Estimates for ideal, clean interfaces

magnesium (0001)/rhenium trioxide (110) interface / ML-estimated r²SCAN+rVV10 (remark: this method has passed no lab check, and failed one on pairs that react) / work of separation 2.16 J/m²
zirconium dihydride (101) [I4/mmm] on a ZrW₂ (111) [Fd3̄m] substrate / ML-estimated r²SCAN+rVV10 / work of separation 3.33 J/m²
LaZn (100) [Pm3̄m] on a TmNiSb (110) [F4̄3m] substrate / ML-estimated r²SCAN+rVV10 (remark: this method failed a lab check: work of separation) / work of separation 2.21 J/m²
Fm-3m Rh2P(110) on Pnma SrNbO3(010) / ML-estimated r²SCAN+rVV10 / work of separation 2.14 J/m²
tantalum hemicarbide (0001) [P3̄m1] on a LaMg₃ (110) [Fm3̄m] substrate / ML-estimated r²SCAN+rVV10 / work of separation 3.06 J/m²
Pm-3n Nb3Pt(111) on C2/m TaTe2(20-1) / ML-estimated r²SCAN+rVV10 / work of separation 2.5 J/m²
iridium (111) [Fm3̄m] on a tantalum diantimonide (101̄) [C2/m] substrate / ML-estimated r²SCAN+rVV10 / work of separation 2.67 J/m²
Pd(001) on CaTiO3(001) (orthorhombic perovskite structure) / ML-estimated r²SCAN+rVV10 (remark: this method failed a lab check: a work of adhesion's change between two substrates) / work of separation 1.19 J/m²
lithium tantalate (112̄0) [R3c] on a CaMg₂Sb₂ (101̄1) [P3̄m1] substrate / ML-estimated r²SCAN+rVV10 / work of separation 1.12 J/m²
molybdenum disilicide (001) [I4/mmm] on a zinc monoarsenide (001) [Pbca] substrate / ML-estimated r²SCAN+rVV10 (remark: this method failed a lab check: work of separation) / work of separation 1.41 J/m²
Fm-3m Rh(110) on P21212 Pd7Se4(010) / ML-estimated r²SCAN+rVV10 / work of separation 3.15 J/m²
NaRhO₂ (101̄4) [R3̄m] on a barium peroxide (001) [I4/mmm] substrate / ML-estimated r²SCAN+rVV10 / work of separation 0.76 J/m²